At the ML-r2SCAN meta-GGA level, Cr2MnZn (No. 99) shows an ε″ (interband, 1.25 eV) of 20.